| Crystal | Space group | Functional | Stiffness coefficient c44 [GPa] |
|---|---|---|---|
| YCo2Ga3 | Cmcm | ML-r²SCAN | 58.7 |
| Ni9N10 | P-1, #2 | ML-r2SCAN+U | 72.9 |
| RbCrS2O8 | P-3, #147 | ML-r2SCAN+U | 30.0 |
| ZrMoGa3 | Pmma | ML-r²SCAN | 78.2 |